A fitted model's guesses (not simulated directly).

* Ti-Ta-W compound Ti5Ta4W2 (space group P-1), (1 0 0) surface: ML-r²SCAN adsorption energy of H by r2SCAN -1.13 eV
* Hf3AlC (hafnium aluminum carbide) (space group Pm-3m), (2 2 1) surface: an ML model of the study of adsorption in HSE06 (starting from r2SCAN's structures) adsorption energy of H by HSE06 -1.19 eV
* PbZr7O16 (space group P2/m), (201) surface: an ML model of the study of adsorption in HSE06+D4 (starting from r2SCAN+rVV10's structures) adsorption energy of O by HSE06+D4 3.08 eV
* LiNbO2 (lithium niobite) (space group I4_1/amd), (0 0 1) surface: ML-r²SCAN adsorption energy of H by r2SCAN -0.10 eV
* Ba4MnAlP5 (space group P4/m), (120) surface: an ML model of the study of adsorption in HSE06 (starting from r2SCAN's structures) adsorption energy of O by HSE06 -0.77 eV
* Li3AuNi3 (space group I4mm), (001) surface: ML-RPBE adsorption energy of H by RPBE -0.24 eV
* Rh-Tl compound Rh5Tl2 (space group C2/c), (0 1 0) surface: ML-RPBE adsorption energy of H by RPBE -0.41 eV
* Nb-Al-Ti compound NbAl3Ti4 (space group Amm2), (1 0 1) surface: an ML model of the study of adsorption in HSE06+D4 (starting from r2SCAN+rVV10's structures) adsorption energy of O by HSE06+D4 -3.16 eV
* Ag3PbNi4 (space group I-42m), (102) surface: an ML model of the study of adsorption in HSE06 (starting from r2SCAN's structures) adsorption energy of Cl by HSE06 -1.16 eV
* Ru5B6 (ruthenium boride) (space group Cmmm), (1 3 1) surface: ML-r²SCAN adsorption energy of OH by r2SCAN -0.89 eV
* Au2GdO3 (gold gadolinium oxide) (space group P-3m1), (10-12) surface: ML-RPBE adsorption energy of H by RPBE -0.66 eV
* Ti2WC3 (titanium tungsten carbide) (space group P6_3/mmc), (10-10) surface: an ML model of the study of adsorption in HSE06+D4 (starting from r2SCAN's structures) adsorption energy of H by HSE06+D4 -0.89 eV
* Ca2TiO4 (calcium titanium oxide) (space group P4_2/ncm), (0 0 1) surface: an ML model of the study of adsorption in HSE06+D4 (starting from r2SCAN+rVV10's structures) adsorption energy of CO by HSE06+D4 -0.65 eV
* BaGe2O5 (barium digermanate) (space group Cmce), (0 0 1) surface: ML-RPBE adsorption energy of CO by RPBE -0.05 eV
* Sn4UCaK4O14 (1 1 0) (space group P-4n2): an ML model of the study of adsorption in HSE06+D4 (starting from r2SCAN's structures) adsorption energy of OH by HSE06+D4 0.73 eV
* BaLaAuTe3 (barium lanthanum gold telluride) (space group Cm), (4 0 -3) surface: an ML model of the study of adsorption in HSE06+D4 (starting from r2SCAN+rVV10's structures) adsorption energy of CO by HSE06+D4 -0.49 eV